Crystal & Symmetry & Case & Method & Defect formation enthalpy ΔHf [eV] \\
\hline
orthorhombic InAu5Zr6 & No. 71 & neutral zirconium vacancy, Zr-rich growth conditions & ML-DFT-PBEsol & 1.54 \\